Estimated by a model fitted to DFT

Pd(001) in contact with Al-ended Ta₂AlC(0001) was studied in ML-estimated r²SCAN+rVV10 (remark: this method has passed no lab check, and failed one on pairs that react), where its interfacial work of separation equals 5.27 J/m^2. Within ML-estimated r²SCAN+rVV10, C2/m TaAs₂(101̄) deposited on P4/nmm InBi(001) is found to have an interfacial work of separation of 0.62 J/m^2. Within ML-estimated r²SCAN+rVV10, Pm3̄m LuPd(110) deposited on P3̄1m SrSb₂O₆(101̄1) (remark: this method failed a lab check: work of separation) is found to have an interfacial work of separation of 3.29 J/m^2. P6₃/mmc Zr₂InN(0001) deposited on Cm ScAl₃N₄(010) [wurtzite (11-20)] was studied in ML-estimated r²SCAN+rVV10 (remark: this method failed a lab check: work of separation), where its interfacial work of separation equals 2.58 J/m^2.